Properties predicted by machine learning for possibly hypothetical materials (not first-principles results).

ML-HSE06 with spin–orbit coupling predicts that InP0.625Sb0.375/In0.25Al0.75As0.25Sb0.75 on In0.625Al0.375As(001) has an estimated band gap E<sub>g</sub> of InP<sub>0.625</sub>Sb<sub>0.375</sub> of 0.50 eV.
ML-r²SCAN predicts that ScNi<sub>12</sub>Sn<sub>3</sub> (P4/mmm, No. 123) has a λ × ρ<sub>0</sub> of 26 ×10⁻¹⁶ Ω m².
ML-HSE06 gives Hg2Te2O7 (C2/c) an estimated E<sub>g</sub> (direct) of 3.2 eV.
ML-r²SCAN predicts that V<sub>6</sub>Rh<sub>7</sub>Bi<sub>7</sub> (P1, No. 1) has a polaron binding energy for electrons of 12 meV.
ML-r²SCAN gives Sr<sub>2</sub>La<sub>5</sub>PO<sub>12</sub> (P2<sub>1</sub>, No. 4) a valence band DOS mass of 9 m_0.
ML-HSE06 gives BaLu2Al4O12 (I4/mmm) an estimated direct gap E<sub>g</sub>,dir with spin-orbit coupling included of 4.6 eV.
ML-HSE06 predicts that Tl2Mn3Si3O10 (C2/c) has a lowest energy among non-FM spin configurations, referenced to FM of -15 meV per magnetic atom.
ML-r2SCAN+rVV10 predicts that Li<sub>2</sub>ThTe<sub>3</sub> (C2/m, No. 12) (300 K) has a % of heat-carrying phonon scattering from 4ph processes of 16.
ML-r2SCAN shifted to the HSE06 gap predicts that Cs<sub>4</sub>Th<sub>2</sub>Ag<sub>6</sub>Mo<sub>2</sub>O<sub>15</sub> (P3m1, No. 156) has a threshold energy for direct absorption of 10 per micrometer of 4.2 eV.
ML-r²SCAN gives Tl<sub>3</sub>Mg<sub>2</sub>CdF<sub>9</sub> (P-3m1, No. 164) (300 K) a volumetric heat capacity at constant volume of 2.5 MJ/(m³ K).
ML-r²SCAN gives Ba<sub>3</sub>CaAu (Pm-3m, No. 221) an elastic constant C<sub>44</sub> of 9 GPa.
ML-r²SCAN predicts that Sr12Ca10LaV2Co4 (P4/nmm) has an elastic constant C<sub>11</sub> of 35 GPa.